Estimates for ideal, clean interfaces

the TaAs(103)/CaTiO₃(100) interface was studied in estimated r²SCAN+rVV10 (remark: this method failed a lab check: work of separation), where its ideal work of separation (W_sep) equals 0.9 J/m2.
the ScSe(100)/K₂SO₄(001) interface was studied in estimated r²SCAN+rVV10 (remark: this method failed a lab check: work of separation), where its ideal work of separation (W_sep) equals 0.3 J/m2.
Within estimated r²SCAN+rVV10, Pt(001) on SnO2(110) (rutile structure) (remark: this method failed a lab check: a work of adhesion's change between two substrates) is found to have a separation work of 1.7 J/m2.
Fm-3m TaC(100) on P63/mmc BaAgP(10-10) was studied in estimated r²SCAN+rVV10 (remark: this method failed a lab check: work of separation), where its ideal work of separation (W_sep) equals 0.9 J/m2.
P6/mmm TaB2(10-11) on R-3m RbNdSe2(10-11) was studied in estimated r²SCAN+rVV10 (remark: this method failed a lab check: work of separation), where its ideal work of separation (W_sep) equals 0.6 J/m2.
Within estimated r²SCAN+rVV10, Fm-3m NbN(100) on Fm-3m Na2S(110) (remark: this method failed a lab check: work of separation) is found to have an ideal work of separation (W_sep) of 0.9 J/m2.
Within estimated r²SCAN+rVV10, the BaCO₃(101)/Si(100) interface is found to have an ideal work of separation (W_sep) of 0.8 J/m2.
Within estimated r²SCAN+rVV10, the LaSe(100)/NaI(100) interface (remark: this method failed a lab check: work of separation) is found to have an ideal work of separation (W_sep) of 0.8 J/m2.
R-3 Ba2BiSbO6(0001) on Cmcm Ta3N5(001) was studied in estimated r²SCAN+rVV10, where its ideal work of separation (W_sep) equals 1.6 J/m2.
Within estimated r²SCAN+rVV10, P63/mmc Zr(0001) on P6/mmm BaAg5(10-10) is found to have an ideal work of separation (W_sep) of 2.5 J/m2.
the CoPt(001)/AlP(110) interface was studied in estimated r²SCAN+rVV10 (remark: this method failed a lab check: work of separation), where its ideal work of separation (W_sep) equals 3 J/m2.
Within estimated r²SCAN+rVV10, the NdPt₂(110)/NaInS₂(101̄4) interface (remark: this method failed a lab check: work of separation) is found to have an ideal work of separation (W_sep) of 1.5 J/m2.
the Cu₂O(110)/ZrCoBi(100) interface was studied in estimated r²SCAN+rVV10, where its ideal work of separation (W_sep) equals 2.1 J/m2.
Within estimated r²SCAN+rVV10, the Cd(0001)/Na₂S₅(110) interface (remark: this method failed a lab check: work of separation) is found to have an ideal work of separation (W_sep) of 0.4 J/m2.
Within estimated r²SCAN+rVV10, the Mg(0001)/Ta₂B(101) interface is found to have an ideal work of separation (W_sep) of 2.5 J/m2.
the YPt₂(100)/hexagonal GaN(101̄0) interface was studied in estimated r²SCAN+rVV10 (remark: this method failed a lab check: work of separation), where its ideal work of separation (W_sep) equals 3 J/m2.
P21/m Nb2Se3(10-1) on F-43m ScNiBi(110) was studied in estimated r²SCAN+rVV10 (remark: this method failed a lab check: work of separation), where its ideal work of separation (W_sep) equals 0.9 J/m2.
Within estimated r²SCAN+rVV10, the Rh(110)/BaMoO₄(101) interface (remark: this method failed a lab check: work of separation) is found to have an ideal work of separation (W_sep) of 0.9 J/m2.
the Zr(0001)/cubic TaN(100) interface was studied in estimated r²SCAN+rVV10, where its ideal work of separation (W_sep) equals 3.5 J/m2.
the NbSb₂(001)/Au(111) interface was studied in estimated r²SCAN+rVV10, where its ideal work of separation (W_sep) equals 2.4 J/m2.
the Cu(110)/LaYO₃(100) interface was studied in estimated r²SCAN+rVV10 (remark: this method failed a lab check: work of separation), where its ideal work of separation (W_sep) equals 1.3 J/m2.
the FeNi₃(110)/Th₂N₂Te(103) interface was studied in estimated r²SCAN+rVV10 (remark: this method failed a lab check: work of separation), where its ideal work of separation (W_sep) equals 2 J/m2.
the RbErO₂(0001)/MgV₂O₆(001) interface was studied in estimated r²SCAN+rVV10, where its ideal work of separation (W_sep) equals 0.3 J/m2.
the Yb(100)/Fe(110) interface was studied in estimated r²SCAN+rVV10, where its ideal work of separation (W_sep) equals 2.5 J/m2.